Predictions of a model fitted to DFT for real and hypothetical materials.

When La4O4S3 (No. 38) is calculated with ML-r2SCAN, the electronic permittivity by r2SCAN is 5.34.
We ran ML-HSE06 on BaZnSb2O5 (No. 2) and found that its electronic permittivity is 3.81.
We ran ML-HSE06 on Mg3AlN3 (No. 14) and found that its electronic permittivity is 4.51.
When Al5O3N3 (No. 25) is calculated with ML-r2SCAN, the electronic permittivity is 3.34.
We ran ML-r2SCAN+U and HSE06 on MnC2O4·3H2O (No. 54) and found that its electronic permittivity is 2.38.
When Mg3Al4C4S (No. 166) is calculated with ML-r2SCAN, the electronic permittivity is 6.90.
When SnSiSe3 (Cm) is calculated with ML-r2SCAN, the electronic permittivity by r2SCAN is 8.1.
We ran ML-HSE06 on P2NbO7F (Cmmm) and found that its electronic permittivity is 3.02.
We ran ML-HSE06 on Mg2FeWO6 (No. 14) and found that its electronic permittivity is 4.55.
We ran ML-HSE06 on Ca5S2I6 (No. 12) and found that its electronic permittivity is 3.70.
We ran ML-r2SCAN on Ca2AsN3 (No. 12) and found that its electronic permittivity by r2SCAN is 5.30.
When Ca4Te3Se (No. 189) is calculated with ML-r2SCAN, the electronic permittivity by r2SCAN is 5.79.
When Cu2Ta4O11 (No. 14) is calculated with ML-r2SCANh, the electronic permittivity is 5.51.
When MgAlF5·2H2O (No. 74) is calculated with ML-HSE06, the electronic permittivity is 1.94.
When Te20O41 (No. 1) is calculated with ML-r2SCAN, the electronic permittivity is 4.78.
When C5H9NO6S (No. 2) is calculated with ML-r2SCAN, the electronic permittivity by r2SCAN is 2.56.
When Ca3Mo2O7 (No. 9) is calculated with ML-r2SCAN+U and HSE06, the electronic permittivity is 5.15.
When BaAg2SiS4 (I222) is calculated with ML-r2SCAN, the electronic permittivity by r2SCAN is 5.62.
We ran ML-r2SCAN on Ti4As2O11 (No. 15) and found that its electronic permittivity is 5.36.
We ran ML-HSE06 on Ca4Sc6O12Te (P-3c1) and found that its electronic permittivity is 4.33.
We ran ML-HSE06 on Sr2Si (Pnma) and found that its electronic permittivity is 11.5.
When CsRb(BF4)2 (No. 166) is calculated with ML-HSE06, the electronic permittivity is 1.86.
We ran ML-r2SCAN on MnGa2TeSe3 (No. 1) and found that its electronic permittivity by r2SCAN is 6.99.
We ran ML-r2SCAN and r2SCAN+rVV10 on LaYS3 (No. 62) and found that its electronic permittivity is 6.69.